| formula | symmetry | case | method | remark | result |
|---|---|---|---|---|---|
| INa₃O | P2₁ | - | ML-r2SCAN | - | hole effective mass 11.0 mₑ |
| YMg5 | P6/mmm | (20-21) surface | ML-LDA | - | work function φ 3.78 eV |
| junction between GaSb and Ga₀.₃₇₅In₀.₆₂₅As on InP(001) | - | - | ML-HSE06 + SOC | this method failed a lab check | band offset CBM(In₀.₆₂₅Ga₀.₃₇₅As) − CBM(GaSb) -0.94 eV |
| amorphous Al76Ni24 oxide | - | - | ML-r2SCAN with HSE06's shift | a learned potential made the glass; this method failed a lab check | predicted optical gap E_opt from Tauc extrapolation 4.63 eV |
| MgF₂(100)/Ca₃WO₆(001) interface | - | - | ML-r2SCAN+rVV10 with HSE06 band edges | - | band offset VBM(MgF₂) − VBM(Ca₃WO₆) -2.90 eV |
| AlO₂(100) [P4₂/mnm] with a BaO(100) overlayer | - | - | ML-r2SCAN+rVV10 | this method failed a lab check | separation work 0.50 J/m^2 |
| junction between InP₀.₄₃₇₅As₀.₅₆₂₅ and InP₀.₀₆₂₅As₀.₉₃₇₅ on InP(001) | - | - | ML-HSE06 + SOC | this method failed a lab check | band offset VBM(InAs₀.₅₆₂₅P₀.₄₃₇₅) − VBM(InAs₀.₉₃₇₅P₀.₀₆₂₅) -0.21 eV |
| amorphous 89SiO₂-11ZnO (mol%) | - | - | ML-r2SCAN | a learned potential made the glass | static relative permittivity 4.34 |
| MgCl₂(0001)/GeAsSe(001) interface | - | - | ML-r2SCAN+rVV10 with HSE06 band edges | - | band offset VBM(MgCl₂) − VBM(GeAsSe) -2.93 eV |
| C₃H₄Cl₂CuO₂S | P2₁/c | - | ML-r2SCAN+rVV10 | - | heat of formation -0.50 eV atom⁻¹ |
| AgAu4Zn5 | P4/mmm | - | ML-r2SCAN | - | G 22.6 GPa |
| a-Sb₆₀Mg₁₇Se₁₈Te₅ | - | - | ML-r2SCAN with HSE06's shift | a learned potential made the glass; this method failed a lab check | predicted optical gap E_opt from Tauc extrapolation 0.61 eV |
| Sn(101)/rhombohedral LaAlO₃(0001) interface | - | - | ML-r2SCAN+rVV10 with HSE06 band edges | this method failed a lab check | n-type barrier height 1.12 eV |
| a-Hf₀.₅₁La₀.₄₉O₁.₅₀₄N₀.₁₆₇ | - | - | ML-r2SCAN+rVV10 | a learned potential made the glass | material density 7.79 g/cm^3 |
| AgGaSnSiP4 | I-4 | - | ML-r2SCAN | - | predicted E_gap 1.06 eV |
| MgGa2SiN4 | I-42m | (102) surface, from the bulk band edges | ML-r2SCAN | - | valence band maximum below the vacuum level 6.05 eV |